Surrogate-model predictions

We ran ML-estimated HSE06 on substitutional Sc on the Al sublattice paired with interstitial H in α-Al2O3 and found that its complex binding energy with E_F at the valence band's top is 0.02 eV.

We ran ML-predicted HSE06 on interstitial Cr next to interstitial Mn in hexagonal La2O3 and found that its pair binding energy at total charge +7 is -1.33 eV.

We ran ML-predicted HSE06 on a complex of N at an O site and Se replacing an O atom in o-HfO2 (space group Pca21) (remark: shallow levels aren't counted) and found that its +1/-1 level relative to the VBM is 2.58 eV.

We ran ML-HSE06 on F on C's site next to Si on C's site in diamond (remark: shallow levels aren't counted) and found that its location of ε(-1/-2) above the valence band edge is 4.39 eV.

We ran estimated HSE06 on Mn on Al's site next to Sn on Al's site in wurtzite AlN (space group P63mc) (remark: shallow levels aren't counted) and found that its +1/0 level, VBM-referenced is 1.78 eV.

When substitutional Na on the Si site adjacent to one Cu atom in an interstitial position in zircon, ZrSiO4 is calculated with ML-estimated HSE06, the binding energy of the complex formed via Na_Si(0) + Cu_i(+2) → Na_Si–Cu_i(+2) is 1.22 eV.

We ran surrogate HSE06 on Y on Ga's site next to interstitial O in β-Ga2O3 and found that its binding energy of the complex formed via Y_Ga(0) + O_i(+1) → Y_Ga–O_i(+1) is 0.37 eV.

When the -2 state of Sr(Cd) diffusing via V(Cd) in zinc-blende CdTe is calculated with estimated r2SCAN, the rate-limiting migration barrier is 1.46 eV.